# Estimates from a network trained on simulations for materials that may not exist

Crystal  Symmetry  Method  Elastic constant (C44) [GPa]
SiAg₆P₁₀  #225  ML-r2SCAN+rVV10  29.1
Bi₃SnZn₄O₁₆  #139  ML-r2SCAN  39.4
Pd₄CaGe₂  #65  ML-r2SCAN  42.2
Sn₅Ba₅Ge  #187  ML-r2SCAN  15.7
IrMn₉  #12  ML-r2SCAN  85.8
Pt₃MnSc₂  #166  ML-r2SCAN  60.2
NiSZn  #216  ML-r2SCAN  39.0
Hg₂Hf₆C  #225  ML-r2SCAN  77.5